tantalum carbide (100)/molybdenum disulfide monolayer junction by ML-r2SCAN+rVV10 with HSE06 band edges (remark: this method failed a lab check) → electron barrier 0.20 eV
amorphous Lu59Zn24Nb17 oxide by ML-r²SCAN (remark: a learned potential made the glass) → static dielectric constant 17.3
amorphous SiO2/HfO2 with an oxide layer of 75% U and 25% V by ML-r²SCAN (remark: a learned potential made the glass; this method failed a lab check; the HfO2 is largely crystalline) → threshold shift -0.254 V
amorphous SiO2/HfO2 with an oxide layer of 75% Rb and 25% Dy by ML-r²SCAN (remark: a learned potential made the glass; this method failed a lab check; the HfO2 is largely crystalline) → threshold shift -1.717 V
Ba2Mn3Ru (R-3m) by ML-r²SCAN → plasma frequency 2.21 eV
cubic BaSrAlTaO6 (F-43m, No. 216) by ML-PBE0 → electronic permittivity 3.96
triclinic Ra4NaNd4Ag3Te12 (P-1, No. 2) by ML-HSE06 (remark: 4f levels left out) → estimated band gap 1.60 eV
monoclinic Zn2MnSe3 (Cc, No. 9) by ML-HSE06 → estimated band gap 2.67 eV
orthorhombic KAg2NbS4 (Ama2, No. 40), (010) surface plane by ML-r2SCAN+rVV10 → ionization energy 5.29 eV
hexagonal Ta3Nb7Si6 (P-62m, No. 189), (10-11) surface plane by ML-r²SCAN → surface energy 2.45 J/m2
trigonal Ba2SrSb2 (P-3m1, No. 164) by ML-r2SCAN+rVV10 → estimated band gap 0.55 eV
hafnium(0001)/lithium tantalate (11−20) by ML-r2SCAN+rVV10 with HSE06 band edges → electron barrier 0.85 eV